Estimates, from a fitted model

Columns: ML-estimated band gap energy [eV]; ML-estimated highest zone-centre phonon frequency [meV]; ML-estimated formation enthalpy [eV/atom]; ML-estimated bulk modulus [GPa]; ML-estimated Debye temperature [K]
CsBa1.6Sr0.4Nb3O10 is 3.31 110 -3.0 87 367
NiY2SrO5 is 2.47 95 -3.1 138 420
Nd2NiS1.6Se0.4O2 is 1.66 68 -2.5 94 310
YPrS3 is 2.28 42 -2.4 78 302
Cs0.05Li0.95Br is 7.29 23 -1.8 24.3 239
Ag2Al2Ce2Se3Cl8 is 2.92 50 -1.8 31.9 193
Sr2MnCu2Se2O2 is 1.69 57 -1.7 68 246
BOCl is 7.81 200 -1.9 10.4 243
GaS4Sb (P-42c) is 2.50 51 -0.47 20.8 215
Ca3BeS2Se2 is 3.48 64 -2.0 55 332
MgCaSO (P6_3mc) is 4.82 67 -2.6 80 473
RbMg0.1Zn1.9BBr2O3 is 5.93 150 -2.0 26.6 209
strontium thiogallate (SrGa2S4) (Fddd) is 3.95 51 -1.4 41.7 290
Cs0.2Na1.8SrGeS4 is 3.81 52 -1.4 32.5 266
InAs0.38Sb0.62 is 0.11 26 -0.19 52 219
Cs3Bi0.6Sb1.4Br9 is 2.41 26 -1.3 13.6 127
Mn0.27Zn0.73SiN2 is 3.95 120 -1.0 194 678
Cl3O6SY3 (P6_3/m) is 5.88 130 -3.0 80 356
Ba2AgGe3 is 0.33 28 -0.60 48.1 234
CuIn0.4Al0.6Se2 (I-42d) is 1.76 45 -0.67 64 250
Y5AsO5 is 1.67 66 -3.3 116 422
Bi3S2NO11 is 3.61 180 -1.3 60 263
Ge0.2Si0.8O2 is 7.33 150 -2.9 45.6 522
CsCa2Nb3Se10 is 1.07 40 -1.2 28.9 174